Rough figures, taken from calculations and perturbed at random

monoclinic HfO2 (space group P21/c), Ta occupying one Hf site paired with the Sc-on-Hf substitution at nearest-neighbour distance
functional: approximate HSE06
binding energy (positive if they attract) (Sc_Hf(-1) + Ta_Hf(-1) → Sc_Hf–Ta_Hf(-2)): -0.17 eV

4H-SiC, Be_Si-P_C complex
functional: approximate HSE06
pair binding energy for a Fermi level at mid-gap: 1.72 eV